# Predictions of a model fitted to DFT for real and hypothetical materials (not simulated directly)

ML-r²SCAN with HSE06 band edges run on C16H11N2OP in P-1, F on O's site (remark: further charges may be stable) finished: E(+1/0) - E_VBM = 1.5 eV
ML-HSE06 hybrid DFT run on Bi2Cs4O5 in Cm finished: predicted electronic band gap = 3.9 eV
ML-r2SCAN meta-GGA run on V2CoRh in Pmmm finished: formation energy per atom = -0.2 eV atom⁻¹
ML-r2SCAN meta-GGA run on TlCeTe2 in R-3m, (0001) surface finished: surface energy = 0.2 J m⁻²
ML-r²SCAN+rVV10 run on amorphous Zr96Hf4 oxide (remark: a learned potential made the glass) finished: E_form = -3.7 eV atom⁻¹
ML-r²SCAN+rVV10 run on LiCaAs in P-6m2, (11-22) surface finished: surface energy = 0.9 J m⁻²
ML-r2SCAN meta-GGA run on amorphous Co86Sc11P3 (remark: a learned potential made the glass) finished: density (d) = 7.8 g/cm3
ML-r²SCAN+rVV10 run on a-(ZnO)0.38(WO3)0.33(TeO2)0.29 (remark: a learned potential made the glass) finished: density (d) = 5.8 g/cm3